Estimated by a model fitted to DFT

At the ML-predicted HSE06 level, substitutional W on the Al site complexed with substitutional As on the Al site in α-aluminum oxide (R3̄c, no. 167) shows a complex binding energy (As_Al⁰ + W_Al⁺¹ ⇌ (As_Al-W_Al)⁺¹, isolated defects minus complex) of 0.5 eV.